| crystal | space group | functional | result |
|---|---|---|---|
| YHfZr4GeNbO16 | P-42m, #111 | ML-r²SCAN | estimated smallest valence-to-conduction band separation at the same k-point 4.05 eV |
| V4NiTe12Ru | C2/m | ML-r²SCAN | root-mean-square Fermi velocity 2.40 ×10⁵ m/s |
| CaCu2Sn3Hg4Se8 | Cmcm, #63 | ML-r2SCAN+rVV10 | transport spin polarisation 5 % |
| CaNb2Mo2P4O22 | P-1, #2 | ML-r2SCAN+U | elastic modulus c12 27 GPa |